Surrogate-model predictions

estimated r²SCAN+rVV10 gives a film of LaMg(111) on SmRh(110) a work of separation of 2.15 J/m².
estimated r²SCAN+rVV10 gives Rh(001) on SrSnO3(001) (orthorhombic perovskite structure) (remark: this method failed a lab check: a work of adhesion's change between two substrates) a work of separation of 2.34 J/m².
estimated r²SCAN+rVV10 predicts that F-43m TiPtGe(110) on Fm-3m Mg2Sn(110) has a work of separation of 2.01 J/m².
estimated r²SCAN+rVV10 gives a film of Sr$_3$GaN$_3$(0001) on BiI$_3$(0001) a work of separation of 0.49 J/m².
estimated r²SCAN+rVV10 gives I-4 ZnIn2Se4(100) on I-42d AgAlS2(101) a work of separation of 0.67 J/m².
estimated r²SCAN+rVV10 gives Cmcm ZrGe2(010) on I4/mmm MoSi2(001) a work of separation of 2.87 J/m².
estimated r²SCAN+rVV10 gives P4/mmm FePt(100) on Fm-3m Co2MnSi(110) a work of separation of 4.19 J/m².
estimated r²SCAN+rVV10 gives Fm-3m NiSi2(111) on P63/mcm Sc5Si3(0001) a work of separation of 2.67 J/m².
estimated r²SCAN+rVV10 predicts that RuAl(110) on a HfGeO$_4$(001) substrate (remark: this method failed a lab check: a work of adhesion's change between two substrates) has a work of separation of 1.55 J/m².
estimated r²SCAN+rVV10 gives a film of Nb$_3$Te(110) on Sr$_2$SnS$_4$(100) (remark: this method failed a lab check: work of separation) a work of separation of 2.28 J/m².
estimated r²SCAN+rVV10 predicts that a film of SrRuO$_3$(010) on InTe(100) has a work of separation of 1.24 J/m².
estimated r²SCAN+rVV10 predicts that Fm-3m PbSe(111) on Cmce LaOS(110) has a work of separation of 0.9 J/m².